Neural-network predictions for real and hypothetical materials

## BeCaP2O7 [P-4, #81]
ML-r2SCAN+U results
formation energy: -2.88 eV per atom

## Sc5Pb3/gallium arsenide (110) stack
ML-r2SCAN with HSE06 band edges results
remark: this method failed a lab check
electron barrier: 0.42 eV